Output of a DFT surrogate for materials that may not exist (not first-principles results)

W(110) on Ca-ended CaSnO3(010) (orthorhombic perovskite structure) was studied in ML-r²SCAN+rVV10 with HSE06 band edges, where its electron injection barrier equals 0.04 eV.
V (110) on a ScN (001) substrate was studied in ML-r²SCAN+rVV10 with HSE06 band edges, where its electron injection barrier equals -0.48 eV.
Al₃Sc (111) on a ZnTiO₃ (0001) substrate was studied in ML-r²SCAN+rVV10 with HSE06 band edges, where its electron injection barrier equals 1.04 eV.
Cu(001) on Si3N4(10−10) (β-silicon nitride structure) was studied in ML-r²SCAN+rVV10 with HSE06 band edges, where its electron injection barrier equals 3.64 eV.
Au (111) on a Li₂O (110) substrate was studied in ML-r²SCAN+rVV10 with HSE06 band edges, where its electron injection barrier equals 4.33 eV.
Au (001) on a SrO (110) substrate was studied in ML-r²SCAN+rVV10 with HSE06 band edges, where its electron injection barrier equals 2.43 eV.
Within ML-r²SCAN+rVV10 with HSE06 band edges, Al (001) on an YTaO₄ (1̄11) substrate is found to have an electron injection barrier of 1.17 eV.
Within ML-r²SCAN+rVV10 with HSE06 band edges, NiAl(110) on Sc2Si2O7(110) (thortveitite structure) is found to have an electron injection barrier of 1.79 eV.
Within ML-r²SCAN+rVV10 with HSE06 band edges, Tl (0001) on an AlF₃ (011̄2) substrate is found to have an electron injection barrier of 1.30 eV.
TiAl (101) on a Na₂O (111) substrate was studied in ML-r²SCAN+rVV10 with HSE06 band edges, where its electron injection barrier equals 2.38 eV.
Within ML-r²SCAN+rVV10 with HSE06 band edges, Sc(0001) on ZnTiO3(10−14) (ilmenite structure) is found to have an electron injection barrier of 0.81 eV.
Within ML-r²SCAN+rVV10 with HSE06 band edges, Ga (010) on a Si₂N₂O (110) substrate is found to have an electron injection barrier of 4.02 eV.